Machine-learning estimates, not calculations

crystal	space group	system	method	remark	result
alpha-Al₂O₃	R-3c	(C_O + Cuᵢ) complex	ML-HSE06	shallow levels aren't counted	(+/0) CTL above the VBM 3.66 eV
HfZrO₄	Pc	(F_O + Mn_Hf) complex, ordered alloy	ML-HSE06	shallow levels aren't counted	(2+/+) CTL above the VBM 0.82 eV
wurtzite GaN	P6₃mc	(Se_N + Nᵢ) complex	ML-estimated HSE06	shallow levels aren't counted	(4+/2+) CTL above the VBM 0.06 eV
4H-SiC	P6₃mc	(B_C + Nᵢ) complex	ML-predicted HSE06	shallow levels aren't counted	(+/0) CTL above the VBM 1.32 eV
cubic Y₂O₃	Ia-3	(Al_Y + S_O) complex	estimated HSE06	shallow levels aren't counted	(0/−) CTL above the VBM 5.47 eV